Estimated by a model fitted to DFT

ML-predicted DFT-r2SCAN gives migration of the Sn interstitial in bixbyite Sc2O3 in Ia-3 (+2 charge state) a migration barrier of 1.55 eV.
ML-estimated DFT-r2SCAN predicts that vacancy-mediated F diffusion on the S sublattice in zinc-blende ZnS in F-43m (+3 charge state) has a migration barrier of 1.6 eV.
surrogate DFT-HSE06 gives Mn migration by the vacancy mechanism in Al2O3 in R-3c (corundum, on Al's site, paired with a vacancy of Al, charge -4) a migration barrier of 2.38 eV.
ML-DFT-r2SCAN gives vacancy-mediated Ca diffusion on the Ti sublattice in rutile TiO2 in P42/mnm (-6 charge state) a migration barrier of 1.86 eV.
estimated DFT-HSE06 predicts that migration of the vanadium interstitial in diamond-cubic Ge in Fd-3m (neutral) has a migration barrier of 0.92 eV.
ML-estimated DFT-r2SCAN predicts that migration of the Ba interstitial in hexagonal La2O3 in P-3m1 (+2 charge state) has a migration barrier of 1.33 eV.
ML-estimated DFT-r2SCAN gives Au migration by the interstitial mechanism in HfSiO4 in I41/amd (zircon-type, charge 0) a migration barrier of 0.22 eV.
ML-estimated DFT-r2SCAN gives migration of the Mn interstitial in zinc-blende GaP in F-43m (+2 charge state) a migration barrier of 0.87 eV.
ML-predicted DFT-r2SCAN predicts that Mg migration by the vacancy mechanism in ZnTe in F-43m (zinc-blende, on Zn's site, paired with a vacancy of Zn, charge -2) has a migration barrier of 1.3 eV.
ML-predicted DFT-r2SCAN gives migration of the S interstitial in 4H-SiC in P63mc (-2 charge state) a migration barrier of 1.49 eV.
ML-estimated DFT-r2SCAN predicts that Cr migration by the vacancy mechanism in TaC in Fm-3m (rock-salt, on C's site, paired with a vacancy of C) has a migration barrier of 4.35 eV.
surrogate DFT-r2SCAN gives Co migration by the interstitial mechanism in YF3 in Pnma (orthorhombic, charge +3) a migration barrier of 1.96 eV.